| compound | symmetry | method | result |
|---|---|---|---|
| NbCd4In2FePd4 | P3m1 | ML-r2SCAN meta-GGA | energy of formation -0.22 eV per atom |
| cubic Be1 Cr2 S4 | #227 | ML-r2SCAN and HSE06 | static permittivity 10.1 |
| SrCuAs(101̄0) (P6₃/mmc)/SiS₂(010) (Ibam) stack | - | ML-r2SCAN+rVV10 with HSE06 band edges | valence offset (film less substrate) 3.58 eV |
| monoclinic As4 Cd2 Mg5 Sb10 | #15 | ML-HSE06 hybrid DFT | estimated band gap 1.02 eV |